Machine-learning estimates, not calculations

ML-HSE06 gives the complex formed by arsenic replacing zinc and arsenic replacing zinc in monoclinic IGZO in P2/m, #10 (ordered alloy structure) (remark: shallow levels aren't counted) a transition level above valence band (+4/+2) of 1.49 eV.
ML-estimated HSE06 gives the complex formed by titanium replacing hafnium and cobalt at an interstitial site in ferroelectric orthorhombic hafnia a binding energy (positive if they attract) (Ti_Hf(-1) + Co_i(-1) → Ti_Hf–Co_i(-2)) of 0.57 eV.
estimated HSE06 predicts that the complex formed by silicon replacing germanium and carbon at an interstitial site in hexagonal germania has a binding energy (positive if they attract) (Si_Ge(0) + C_i(0) → Si_Ge–C_i(0)) of 0.44 eV.
ML-HSE06 gives Br on O's site next to interstitial Cu in α-quartz SiO2 in P3221 a binding energy (positive if they attract) (Fermi level at the conduction band's bottom) of 0.02 eV.